Output of a DFT surrogate for materials that may not exist

When Ag2 S7 Sb2 Sm1 (C2/c) is calculated with ML-hybrid DFT (HSE06) (remark: 4f levels left out), the predicted bandgap is 0.04 eV. We ran ML-hybrid DFT (HSE06) on Fe6 Li3 Na9 O32 P8 (R3) and found that its predicted bandgap is 3.58 eV.